Rough figures, taken from calculations and perturbed at random

With approximate hybrid DFT (HSE06), we obtain for an O vacancy defect paired with Al substituting for Ge in alpha-quartz germania (remark: a lower state of Al_Ge–v_O(+2) may be missing) an E_bind (> 0 is attractive) for Al_Ge^× + Vac_O^•• -> (Al_Ge-Vac_O)^•• of 1.24 eV.